Rough figures, taken from calculations and perturbed at random

{"compound": "wurtzite GaN", "space_group": "P63mc", "system": "Cd on Ga's site next to a vacancy of Ga", "method": "approximate HSE06", "remark": "Cd_Ga–v_Ga(0) can rearrange into a lower defect; the host may rearrange around Cd_Ga–v_Ga(0); Cd_Ga–v_Ga can rearrange into a lower defect", "complex binding energy for Cd_Ga′ + V_Ga^• → (Cd_Ga–V_Ga)^× (> 0 is attractive) [eV]": 0.84}